Properties predicted by machine learning for real and hypothetical materials (not calculations)

Calculations on S vacancy in NaInS2 (space group Pna21) (in the growth that favours it most) with ML-r2SCAN with HSE06 band edges (remark: further charges may be stable) yield a defect formation energy with EF halfway between the VBM and CBM of 1.15 eV.

Calculations on a substitutional Na impurity at the Lu site (NaLu) in Lu2S3 (space group Ia-3) with an ML model of the study of a defect (r2SCAN, against HSE06's band edges) (remark: further charges may be stable) yield a defect formation energy at mid-gap under the most favorable growth conditions of 0.58 eV.

With ML-r2SCAN+rVV10 with HSE06 band edges, we obtain for a substitutional Y impurity at the Zn site (YZn) in GaZnLiAs2 (space group Fdd2) (in the growth that favours it most) (remark: further charges may be stable) a defect formation energy with EF halfway between the VBM and CBM of 2.11 eV.

Calculations on a H vacancy (VH) in NH4GeBO4 (space group Pna21) (in the growth that favours it most) with ML-r2SCAN with HSE06 band edges (remark: further charges may be stable) yield a defect formation energy with EF halfway between the VBM and CBM of 1.16 eV.

With an ML model of the study of a defect (r2SCAN+rVV10, against HSE06's band edges), we obtain for a substitutional F impurity at the Te site (FTe) in ordered MgTe0.75S0.25 (space group Pmm2) (remark: further charges may be stable) a defect formation energy at mid-gap under the most favorable growth conditions of 1.18 eV.

With an ML model of the study of a defect (r2SCAN, against HSE06's band edges, with one trapped carrier's self-interaction removed), we obtain for a substitutional Zn impurity at the Co site (ZnCo) in Al7CoO12 (space group R-3) (remark: further charges may be stable) a defect formation energy at mid-gap under the most favorable growth conditions of 0.65 eV.

Calculations on F on Te's site in CaZnTe2 (space group Pna21) with an ML model of the study of a defect (r2SCAN, against HSE06's band edges, with one trapped carrier's self-interaction removed) (remark: further charges may be stable) yield a defect formation energy at mid-gap under the most favorable growth conditions of 1.55 eV.

With ML-r2SCAN with HSE06 band edges, we obtain for a substitutional Bi impurity at the O site (BiO) in TiPt3Na4O8 (space group C2/m) (in the growth that favours it most) (remark: further charges may be stable) a defect formation energy with EF halfway between the VBM and CBM of 5.47 eV.